Surrogate-model predictions for real and hypothetical materials

amorphous Al0.91Zr0.09O1.283N0.175 / ML-r²SCAN with HSE06's shift (remark: a learned potential made the glass; this method failed a lab check) / estimated Tauc gap: 4.9 eV
amorphous La80Pb14Nb6 oxide / ML-r²SCAN with HSE06's shift (remark: a learned potential made the glass; this method failed a lab check) / estimated Tauc gap: 3.5 eV
amorphous Ge15S46Si39 / ML-r²SCAN with HSE06's shift (remark: a learned potential made the glass; this method failed a lab check) / estimated Tauc gap: 1.8 eV
amorphous Ta0.87W0.13O0.528N1.358 / ML-r²SCAN with HSE06's shift (remark: a learned potential made the glass; this method failed a lab check) / estimated Tauc gap: 2.9 eV
amorphous Nb47La27Ta19Al7 oxide / ML-r²SCAN with HSE06's shift (remark: a learned potential made the glass; this method failed a lab check) / estimated Tauc gap: 4.5 eV
amorphous 73.3HfO2-16.3La2O3-10.5ZrO2 (mol%) / ML-r²SCAN with HSE06's shift (remark: a learned potential made the glass; this method failed a lab check) / estimated Tauc gap: 5.4 eV
amorphous 57.5Al2O3-34.6HfO2-7.9TiO2 (mol%) / ML-r²SCAN with HSE06's shift (remark: a learned potential made the glass; this method failed a lab check) / estimated Tauc gap: 4.5 eV
amorphous Sb36Sn9Se55 / ML-r²SCAN with HSE06's shift (remark: a learned potential made the glass; this method failed a lab check) / estimated Tauc gap: 1.1 eV
amorphous Sb29Te47Se24 / ML-r²SCAN with HSE06's shift (remark: a learned potential made the glass; this method failed a lab check) / estimated Tauc gap: 0.7 eV
amorphous As51Sb10Sn11Te28 / ML-r²SCAN with HSE06's shift (remark: a learned potential made the glass; this method failed a lab check) / estimated Tauc gap: 0.4 eV
amorphous W64Si20La16 oxide / ML-r²SCAN with HSE06's shift (remark: a learned potential made the glass; this method failed a lab check) / estimated Tauc gap: 4.3 eV
amorphous 88.3TeO2-11.7K2O (mol%) / ML-r²SCAN with HSE06's shift (remark: a learned potential made the glass; this method failed a lab check) / estimated Tauc gap: 3.6 eV
amorphous 78SiO2-11.6B2O3-6.1Al2O3-4.3La2O3 (mol%) / ML-r²SCAN with HSE06's shift (remark: a learned potential made the glass; this method failed a lab check) / estimated Tauc gap: 6.8 eV
amorphous 54.7TeO2-29.1PbO-10.5Bi2O3-5.8Al2O3 (mol%) / ML-r²SCAN with HSE06's shift (remark: a learned potential made the glass; this method failed a lab check) / estimated Tauc gap: 3.5 eV
amorphous 24.2Al2O3-48.4HfO2-27.3SiO2 (mol%) / ML-r²SCAN with HSE06's shift (remark: a learned potential made the glass; this method failed a lab check) / estimated Tauc gap: 5.9 eV
amorphous C78Te22 oxide / ML-r²SCAN with HSE06's shift (remark: a learned potential made the glass; this method failed a lab check) / estimated Tauc gap: 4.1 eV
amorphous Zr52Ti48 oxide / ML-r²SCAN with HSE06's shift (remark: a learned potential made the glass; this method failed a lab check) / estimated Tauc gap: 4.2 eV
amorphous 52Al2O3-28Ta2O5-20La2O3 (mol%) / ML-r²SCAN with HSE06's shift (remark: a learned potential made the glass; this method failed a lab check) / estimated Tauc gap: 5.2 eV
amorphous Al10Se90 / ML-r²SCAN with HSE06's shift (remark: a learned potential made the glass; this method failed a lab check) / estimated Tauc gap: 1.4 eV
amorphous 40.2La2O3-23.8Ta2O5-36.1SiO2 (mol%) / ML-r²SCAN with HSE06's shift (remark: a learned potential made the glass; this method failed a lab check) / estimated Tauc gap: 5.3 eV
amorphous 64.6SiO2-22Y2O3-13.4CaO (mol%) / ML-r²SCAN with HSE06's shift (remark: a learned potential made the glass; this method failed a lab check) / estimated Tauc gap: 6.4 eV
amorphous Ge10Si6Se27Te57 / ML-r²SCAN with HSE06's shift (remark: a learned potential made the glass; this method failed a lab check) / estimated Tauc gap: 0.8 eV
amorphous 39In2O3-37Al2O3-24La2O3 (mol%) / ML-r²SCAN with HSE06's shift (remark: a learned potential made the glass; this method failed a lab check) / estimated Tauc gap: 3.7 eV
amorphous Si0.65Ca0.26Zr0.09O1.059N0.454 / ML-r²SCAN with HSE06's shift (remark: a learned potential made the glass; this method failed a lab check) / estimated Tauc gap: 4.4 eV
amorphous 63Ta2O5-37Y2O3 (mol%) / ML-r²SCAN with HSE06's shift (remark: a learned potential made the glass; this method failed a lab check) / estimated Tauc gap: 4.9 eV
amorphous 74.7TiO2-9.9Nb2O5-15.4WO3 (mol%) / ML-r²SCAN with HSE06's shift (remark: a learned potential made the glass; this method failed a lab check) / estimated Tauc gap: 4.0 eV
amorphous 52TiO2-32.4ZrO2-11Ta2O5-4.6Y2O3 (mol%) / ML-r²SCAN with HSE06's shift (remark: a learned potential made the glass; this method failed a lab check) / estimated Tauc gap: 4.3 eV
amorphous 24.2Y2O3-38.5HfO2-37.3SiO2 (mol%) / ML-r²SCAN with HSE06's shift (remark: a learned potential made the glass; this method failed a lab check) / estimated Tauc gap: 5.9 eV
amorphous Si0.77Zr0.12Lu0.11O0.778N0.778 / ML-r²SCAN with HSE06's shift (remark: a learned potential made the glass; this method failed a lab check) / estimated Tauc gap: 3.8 eV
amorphous 69HfO2-23ZrO2-8SiO2 (mol%) / ML-r²SCAN with HSE06's shift (remark: a learned potential made the glass; this method failed a lab check) / estimated Tauc gap: 5.4 eV
amorphous La47Al46B7 oxide / ML-r²SCAN with HSE06's shift (remark: a learned potential made the glass; this method failed a lab check) / estimated Tauc gap: 5.7 eV
amorphous 71HfO2-19ZrO2-10SiO2 (mol%) / ML-r²SCAN with HSE06's shift (remark: a learned potential made the glass; this method failed a lab check) / estimated Tauc gap: 5.4 eV